Learned estimates of DFT results for materials that may not exist (not simulated directly):

The (111) surface of Sb5AgS4 [P4/mmm] was studied in ML-r2SCAN+rVV10, where its surface energy γ equals 0.3 J m-2.
Within ML-r2SCAN+rVV10, the (120) surface of GeTa4Te4 [Ibam] is found to have a surface energy γ of 0.2 J m-2.
Within ML-r²SCAN, a (301)-oriented Ge2 O1 surface [I4/mcm, no. 140] is found to have a surface energy γ of 0.3 J m-2.
The (112̄2) face of germanium antimonide (GeSb) [P6̄m2, no. 187] was studied in ML-r²SCAN, where its surface energy γ equals 0.5 J m-2.
Within ML-r2SCAN+rVV10, a (010)-oriented Ir2 Os1 surface [Cmcm, no. 63] is found to have a surface energy γ of 3.4 J m-2.
a (111̄)-oriented Ba8 Ge2 Zn1 surface [C2/m, no. 12] was studied in ML-r²SCAN, where its surface energy γ equals 0.4 J m-2.
Within ML-r²SCAN, a (102)-oriented Co1 Ge1 Tm1 surface [Pnma, no. 62] is found to have a surface energy γ of 1.5 J m-2.
Within ML-r²SCAN, the (023̄) face of trizinc divanadate (Zn₃V₂O₈) [P1̄, no. 2] is found to have a surface energy γ of 0.6 J m-2.
The (10-1) surface of Ge(SeO3)2 [P21/c] was studied in ML-r²SCAN, where its surface energy γ equals 0.7 J m-2.
a (101̄1)-oriented Cs4 H6 Ir1 surface [R3̄c, no. 167] was studied in ML-r²SCAN, where its surface energy γ equals 0.1 J m-2.
a (041)-oriented As3 Pt5 surface [Pbam, no. 55] was studied in ML-r²SCAN, where its surface energy γ equals 0.7 J m-2.
a (100)-oriented Mg1 Se8 V4 surface [F4̄3m, no. 216] was studied in ML-r2SCAN+rVV10, where its surface energy γ equals 0.4 J m-2.
Within ML-r²SCAN, a (100)-oriented Ga1 Ge1 Li3 O5 surface [Pna2₁, no. 33] is found to have a surface energy γ of 1.1 J m-2.
Within ML-r²SCAN, a (010)-oriented Mg13 P8 Te4 Y2 surface [Pmc2₁, no. 26] is found to have a surface energy γ of 0.6 J m-2.
The (001) surface of ThSbSe [P4/nmm] was studied in ML-r²SCAN, where its surface energy γ equals 0.5 J m-2.
Within ML-r²SCAN, the (001) surface of Pt2ZrIn [P21] is found to have a surface energy γ of 1.4 J m-2.
Within ML-r²SCAN, a (11̄2)-oriented Co3 Mg8 Mo21 O48 surface [P1, no. 1] is found to have a surface energy γ of 1.4 J m-2.
Within ML-r²SCAN, a (100)-oriented Re1 Si3 Ta4 surface [I4/mcm, no. 140] is found to have a surface energy γ of 2.5 J m-2.
a (111)-oriented Ba2 In4 Pd5 surface [Fmmm, no. 69] was studied in ML-r²SCAN, where its surface energy γ equals 0.8 J m-2.
a (111)-oriented Mn1 O4 Sn1 surface [I4̄m2, no. 119] was studied in ML-r2SCAN+U+rVV10, where its surface energy γ equals 1.3 J m-2.
Within ML-r²SCAN, the (100) surface of RuSnS4 [Cmmm] is found to have a surface energy γ of 0.4 J m-2.
Within ML-GGA-PBEsol, a (110)-oriented Al1 Ir2 S1 V3 surface [Fd3̄m, no. 227] is found to have a surface energy γ of 2.3 J m-2.
Within ML-r²SCAN, a (001)-oriented As1 Rb5 Se8 W1 surface [C2, no. 5] is found to have a surface energy γ of 0.1 J m-2.
Within ML-r2SCAN+rVV10, a (311)-oriented Ge1 Na8 Sb4 surface [Fd3̄m, no. 227] is found to have a surface energy γ of 0.4 J m-2.
The (10-1) surface of Hf7Ge(CN2)16 [C2] was studied in ML-r²SCAN, where its surface energy γ equals 0.6 J m-2.
Within ML-r2SCAN+rVV10, the (101) surface of YCuAs2 [P4/nmm] is found to have a surface energy γ of 1.2 J m-2.
a (001)-oriented I5 Mn1 Sn2 surface [I4/mcm, no. 140] was studied in ML-r2SCAN+rVV10, where its surface energy γ equals 0.2 J m-2.
Within ML-GGA-PBEsol, a (111)-oriented Al1 Hf3 N1 surface [Pm3̄m, no. 221] is found to have a surface energy γ of 1.8 J m-2.
Within ML-r²SCAN, a (001)-oriented As1 Ge2 Zr5 surface [I4/mcm, no. 140] is found to have a surface energy γ of 1.6 J m-2.
a (100)-oriented As4 In1 S9 Sc1 surface [P2₁/c, no. 14] was studied in ML-r²SCAN, where its surface energy γ equals 0.1 J m-2.
a (011̄2)-oriented Mn7 Zr5 surface [P3̄m1, no. 164] was studied in ML-r²SCAN, where its surface energy γ equals 1.9 J m-2.
Within ML-r²SCAN, a (111)-oriented Dy2 Rh3 Si5 surface [C2/c, no. 15] is found to have a surface energy γ of 1.6 J m-2.